Surrogate-model predictions

Lu(0001)/Li3Sb(100) interface by ML-r2SCAN+rVV10 (remark: this method failed a lab check: work of separation) → work of separation 1.46 J m-2
Lu(0001)/TaSb2(001) interface by ML-r2SCAN+rVV10 → work of separation 3 J m-2
Cmcm YSi(001) on I4/mmm K2MgH4(001) by ML-r2SCAN+rVV10 (remark: this method failed a lab check: work of separation) → work of separation 0.6 J m-2
I4mm BaSrTi2O6(110) [perovskite (100)] on I-42d ZnGeP2(100) by ML-r2SCAN+rVV10 → work of separation 1.14 J m-2